RbScH$_{2}$As$_{2}$O$_{8}$ in C2/c, #15 by ML-r2SCAN => largest phonon band gap 1971 cm⁻¹
CaIn$_{2}$As$_{2}$ in P6$_{3}$/mmc, #194 by ML-r2SCAN => largest phonon band gap 4 cm⁻¹